Estimates from a network trained on simulations for real and hypothetical materials (not first-principles results):

Lu2O2Te [I4/mmm] | ML-r²SCAN | estimated minimum vertical gap between the valence and conduction bands 2.24 eV
F₂H₁₂N₂O₈P₂S₄Sr₂ [P1̄, no. 2] | ML-HSE | estimated minimum vertical gap between the valence and conduction bands 5.44 eV
BrF₆In₂Na [I4/mmm, no. 139] | ML-r²SCAN | estimated minimum vertical gap between the valence and conduction bands 3.13 eV
Au₂CuMnO₆ [C2/c, no. 15] | ML-HSE | estimated minimum vertical gap between the valence and conduction bands 1.40 eV
AuCaO₃Y [P3m1, no. 156] | ML-r²SCAN | estimated minimum vertical gap between the valence and conduction bands 3.09 eV
F₂N₂SnZr [P3̄m1, no. 164] | ML-HSE | estimated minimum vertical gap between the valence and conduction bands 2.97 eV
AsBaBrSr [P1̄, no. 2] | ML-r²SCAN | estimated minimum vertical gap between the valence and conduction bands 1.61 eV
PRb₃ [P6₃cm, no. 185] | ML-HSE | estimated minimum vertical gap between the valence and conduction bands 0.69 eV
La₂MgO₆Si [R3̄, no. 148] | ML-HSE | estimated minimum vertical gap between the valence and conduction bands 5.94 eV
Ba₂HO₃Sc [C2/m, no. 12] | ML-GW (G₀W₀@r2SCAN) | estimated minimum vertical gap between the valence and conduction bands 5.61 eV
Ca₂MnSe₃ [Pnma, no. 62] | ML-HSE | estimated minimum vertical gap between the valence and conduction bands 2.82 eV
Ba₃Cd₂Sb₄Zn [I4/m, no. 87] | ML-HSE | estimated minimum vertical gap between the valence and conduction bands 0.52 eV
F₄STeTiZr [P6̄, no. 174] | ML-HSE | estimated minimum vertical gap between the valence and conduction bands 1.50 eV
K2ScPu3O12 [R-3m] | ML-HSE | estimated minimum vertical gap between the valence and conduction bands 2.35 eV
SrTl6Se2I4 [P1] | ML-r2SCAN+rVV10 | estimated minimum vertical gap between the valence and conduction bands 1.98 eV
Cl₆Rb₃Ru [P3̄1c, no. 163] | ML-r2SCAN+rVV10 | estimated minimum vertical gap between the valence and conduction bands 0.54 eV
TiB2O5 [Pbcn] | ML-HSE | estimated minimum vertical gap between the valence and conduction bands 4.36 eV
BeBr₄Ti [Cmcm, no. 63] | ML-r2SCAN+U+rVV10 | estimated minimum vertical gap between the valence and conduction bands 2.23 eV
Gd₈O₁₃Pb [C2/m, no. 12] | ML-r²SCAN | estimated minimum vertical gap between the valence and conduction bands 3.03 eV
CuPSe₅Zr [C2/m, no. 12] | ML-HSE | estimated minimum vertical gap between the valence and conduction bands 1.49 eV
Mn₂O₂₉P₁₄Se [R3c, no. 161] | ML-r2SCAN+U | estimated minimum vertical gap between the valence and conduction bands 4.13 eV
AgF₈In₂K [I422, no. 97] | ML-HSE | estimated minimum vertical gap between the valence and conduction bands 3.48 eV
RbNaAgSb [P21/m] | ML-HSE | estimated minimum vertical gap between the valence and conduction bands 1.47 eV
GaPaGeO6 [P-31c] | ML-HSE | estimated minimum vertical gap between the valence and conduction bands 4.79 eV
AuGd₃O₆ [P1̄, no. 2] | ML-r2SCANh | estimated minimum vertical gap between the valence and conduction bands 3.31 eV
BiO₆Sr₂V [Cmc2₁, no. 36] | ML-r²SCAN | estimated minimum vertical gap between the valence and conduction bands 3.39 eV
Gd₇Ge₆O₂₄Sc [R3, no. 146] | ML-HSE | estimated minimum vertical gap between the valence and conduction bands 5.79 eV
Br₆KLiPu [P3̄1c, no. 163] | ML-HSE | estimated minimum vertical gap between the valence and conduction bands 2.21 eV
Al₃O₁₃Si₃Sr₂ [C2, no. 5] | ML-r²SCAN | estimated minimum vertical gap between the valence and conduction bands 0.95 eV
H18Au2C24I3N6Cl3 [Pm] | ML-HSE | estimated minimum vertical gap between the valence and conduction bands 1.86 eV
BaBiBrO₂ [Cmcm, no. 63] | ML-HSE | estimated minimum vertical gap between the valence and conduction bands 4.42 eV
Bi₂Pa₂RaSe₁₀Zn [Pca2₁, no. 29] | ML-r2SCAN+rVV10 | estimated minimum vertical gap between the valence and conduction bands 1.11 eV